* La₂BeSiO₆ (space group C2): ML-r²SCAN T_Debye 486 K
* CaAl₂Zn₂Ni₃ (space group P6/mmm): ML-r²SCAN T_Debye 417 K
* SrAgN (space group C2/m): ML-r2SCAN+rVV10 T_Debye 238 K
* Li₂BiSbO₆ (space group P222₁): ML-r²SCAN T_Debye 437 K
* Ti5Hf3N8 (space group R-3m): ML-r²SCAN T_Debye 687 K
* Ta₃WAu (space group C2/m): ML-r²SCAN T_Debye 252 K
* Y5MgGa2 (space group I4/mcm): ML-r²SCAN T_Debye 274 K
* MgSb₂Te₄ (space group I-4): ML-r2SCAN+rVV10 T_Debye 149 K
* Y₈Cu₇Si₁₀Rh (space group Cmcm): ML-r²SCAN T_Debye 456 K
* TiRhGe₂Sb₂ (space group Pnnm): ML-r²SCAN T_Debye 366 K
* Y₂NiCu₃Ga₄ (space group P-4m2): ML-r²SCAN T_Debye 311 K
* BaAg(SO₃)₂ (space group C2/c): ML-r²SCAN T_Debye 226 K
* LaYSb₂O₈ (space group I-4): ML-r²SCAN T_Debye 361 K
* NpAsS (space group P2₁/m): ML-r²SCAN T_Debye 294 K
* WCr₃ (space group Fm-3m): ML-r²SCAN T_Debye 491 K
* Sr₃CaMg₃Zn (space group P4/mmm): ML-r²SCAN T_Debye 223 K
* BaRh₆As₄ (space group P-6m2): ML-r²SCAN T_Debye 334 K
* Cu₃Ni(OH)₆F₂ (space group R-3m): ML-r2SCAN+U T_Debye 460 K
* Mg4Fe5Al (space group P4/mmm): ML-r²SCAN T_Debye 408 K
* TaTi₈W₂Au₂₁ (space group P6₃/mmc): ML-r²SCAN T_Debye 239 K
* TaNbB3 (space group Cmcm): ML-r²SCAN T_Debye 724 K
* BaVF₅ (space group P2₁2₁2₁): ML-r2SCAN+U T_Debye 315 K
* YPdTe (space group Pnma): ML-r²SCAN T_Debye 226 K
* GaPt₂RhSe₆ (space group R3m): ML-r2SCAN+rVV10 T_Debye 233 K
* Zr₂GaSi (space group Amm2): ML-r²SCAN T_Debye 463 K
* LiGaRuO4 (space group I-4): ML-r²SCAN T_Debye 413 K
* RhTe₆Br₃ (space group R-3c): ML-r2SCAN+rVV10 T_Debye 132 K
* calcium strontium orthosilicate (SrCaSiO₄) (space group Pnma): ML-r²SCAN T_Debye 479 K
* BaPtGa₂ (space group Pmmn): ML-r²SCAN T_Debye 185 K
* Mn₂Co₄Al₂N (space group P4/mmm): ML-r²SCAN T_Debye 596 K
* Sr₄MnAl₂Sn₅CO₁₇ (space group P-1): ML-r2SCAN+U T_Debye 448 K
* ScAl₂Zn₂Pt₂C (space group Cmcm): ML-r²SCAN T_Debye 339 K